Output of a DFT surrogate for materials that may not exist:

At the ML-r2SCAN+rVV10 level, Li2In4ScAs3Se4 (space group No. 119) shows a modulus of rigidity of 18.7 GPa.

At the ML-r2SCAN with HSE06's shift level, a-In–Ag–Te–Se (31 at.% In, 12 at.% Ag, 37 at.% Te and 20 at.% Se) (remark: a learned potential made the glass; this method failed a lab check) shows a predicted E_g (Tauc) of 0.79 eV.

At the ML-DFT-r2SCAN level, Co and Ni on each other's sites in CoNiCu3 (space group R-3m) (charge: 0) shows a formation energy of a pair of neighbouring anti-site defects of -0.13 eV.

At the ML-DFT-PBEsol level, Sc3Hf2 (space group No. 15) shows a formation energy of 0.05 eV atom⁻¹.